Compound	Functional	Remark	Conduction-edge offset (insulator relative to the semiconductor) [eV]
SrO0.73N0.18 gate dielectric on 4H-SiC	ML-r²SCAN with hybrid band edges	a learned potential made the glass; this method failed a lab check	-1.03
Si0.8La0.2O1.38N0.35 gate dielectric on 1L WS2	ML-r²SCAN with hybrid band edges	a learned potential made the glass; this method failed a lab check	2.41
LaO1.29N0.14 gate dielectric on 3C-SiC	ML-r²SCAN with hybrid band edges	a learned potential made the glass; this method failed a lab check	2.02
amorphous Be0.7Y0.3O1.15 on Si	ML-r²SCAN with hybrid band edges	a learned potential made the glass; this method failed a lab check	2.31
B0.7P0.3O1.31N0.33 gate dielectric on GaN	ML-r²SCAN with hybrid band edges	a learned potential made the glass; this method failed a lab check	4.41
Ta0.6Y0.4O2.1 gate dielectric on 1L MoSe2	ML-r²SCAN with hybrid band edges	a learned potential made the glass; this method failed a lab check	1.49
MgO gate dielectric on 4H-SiC	ML-r²SCAN with hybrid band edges	a learned potential made the glass; this method failed a lab check	-0.20
B0.5Si0.5O1.07N0.46 gate dielectric on GaN	ML-r²SCAN with hybrid band edges	a learned potential made the glass; this method failed a lab check	4.00
TiO2 gate dielectric on Ga2AsSb	ML-r²SCAN with hybrid band edges	a learned potential made the glass; this method failed a lab check	0.97
amorphous LaTaO4 on Si	ML-r²SCAN with hybrid band edges	a learned potential made the glass; this method failed a lab check	1.46
Ta0.9La0.1O2.4 gate dielectric on 1L MoSe2	ML-r²SCAN with hybrid band edges	a learned potential made the glass; this method failed a lab check	0.86
amorphous Y0.7P0.3O1.1N0.47 on GaN	ML-r²SCAN with hybrid band edges	a learned potential made the glass; this method failed a lab check	1.97
amorphous Sm0.9Sc0.1O1.5 on monolayer MoS2	ML-r²SCAN with hybrid band edges	a learned potential made the glass; this method failed a lab check; 4f levels left out	3.28
amorphous Al0.5Ba0.5O1.07N0.12 on InGaAs2	ML-r²SCAN with hybrid band edges	a learned potential made the glass; this method failed a lab check	2.39
Hf0.5Mg0.5O0.91N0.39 gate dielectric on 1L MoSe2	ML-r²SCAN with hybrid band edges	a learned potential made the glass; this method failed a lab check	2.26
Ti0.8Ta0.2O1.8N0.2 gate dielectric on GaN	ML-r²SCAN with hybrid band edges	a learned potential made the glass; this method failed a lab check	0.53
HfTiO4 gate dielectric on SiGe	ML-r²SCAN with hybrid band edges	a learned potential made the glass; this method failed a lab check	0.97
B0.8Hf0.2O1.37N0.15 gate dielectric on 1L MoTe2	ML-r²SCAN with hybrid band edges	a learned potential made the glass; this method failed a lab check	2.33
Si0.8Sc0.2O1.38N0.35 gate dielectric on Ga2AsP	ML-r²SCAN with hybrid band edges	a learned potential made the glass; this method failed a lab check	2.76
Si0.6Ba0.4O1.6 gate dielectric on 4H-SiC	ML-r²SCAN with hybrid band edges	a learned potential made the glass; this method failed a lab check	1.75
amorphous Al0.6Ga0.4O1.5 on SiGe	ML-r²SCAN with hybrid band edges	a learned potential made the glass; this method failed a lab check	0.87
Al0.9Hf0.1O1.55 gate dielectric on Ge	ML-r²SCAN with hybrid band edges	a learned potential made the glass; this method failed a lab check	2.87
NbSmO4 gate dielectric on InGaAs2	ML-r²SCAN with hybrid band edges	a learned potential made the glass; this method failed a lab check; 4f levels left out	2.07
B0.9Nd0.1O1.09N0.27 gate dielectric on SiGe	ML-r²SCAN with hybrid band edges, after melting in r²SCAN	this method failed a lab check; 4f levels left out	3.44
GaScO3 gate dielectric on 4H-SiC	ML-r²SCAN with hybrid band edges	a learned potential made the glass; this method failed a lab check	0.02
Hf0.9Ba0.1O1.16N0.5 gate dielectric on GaN	ML-r²SCAN with hybrid band edges	a learned potential made the glass; this method failed a lab check	1.32
amorphous Zr0.9Be0.1O1.9 on monolayer MoS2	ML-r²SCAN with hybrid band edges	a learned potential made the glass; this method failed a lab check	1.93
Ti0.6Sc0.4O1.8 gate dielectric on Si	ML-r²SCAN with hybrid band edges	a learned potential made the glass; this method failed a lab check	0.37
GaO1.09N0.27 gate dielectric on GaN	ML-r²SCAN with hybrid band edges	a learned potential made the glass; this method failed a lab check	0.17
Nd0.5Zr0.5O1.5N0.17 gate dielectric on GaSb	ML-r²SCAN with hybrid band edges	a learned potential made the glass; this method failed a lab check; 4f levels left out	1.93
Nd2Se3 gate dielectric on GaN	ML-r²SCAN with hybrid band edges	a learned potential made the glass; this method failed a lab check; 4f levels left out	0.79
B0.6Hf0.4O1.46N0.16 gate dielectric on 1L MoSe2	ML-r²SCAN with hybrid band edges	a learned potential made the glass; this method failed a lab check	2.07